formula; theory; contact potential difference (CPD) [eV]
Co₂FeAl(110)/AlB₂(101̄1) junction; ML-r²SCAN+rVV10; 0.38